Rough figures, taken from calculations and perturbed at random

{"formula": "monoclinic HfO2", "case": "F on O's site next to Lu on Hf's site", "xc": "approximate HSE06", "transition level above valence band (0/-1) [eV]": 5.12}
{"formula": "α-Al2O3", "case": "F on O's site next to Y on Al's site", "xc": "approximate HSE06", "transition level for +1/-1 relative to the VBM [eV]": 6.75}